A fitted model's guesses for known or invented materials

an ML model of the study of adsorption in HSE06+D4 (starting from r²SCAN's structures) run on Fe7RhS12 in P-1, No. 2, (100) facet finished: H adsorption energy (HSE06+D4) = -0.4 eV